These calculated values have been blurred a little, so none is exact

With approximate HSE06, we obtain for the Ga monovacancy paired with Te substituting for Sb at nearest-neighbour distance in zinc-blende GaSb an energy gain upon Te_Sb(+1) + v_Ga(-2) → Te_Sb–v_Ga(-1) of 0.88 eV.